Surrogate-model predictions for possibly hypothetical materials (not first-principles results).

| formula | symmetry | method | predicted Eg^SOC [eV] |
|---|---|---|---|
| orthorhombic SnSbAl2O8 | Cmmm, #65 | ML-r2SCAN+U | 0.01 |
| monoclinic GeSiH3 | C2/m, #12 | ML-r2SCAN+rVV10 | 2.34 |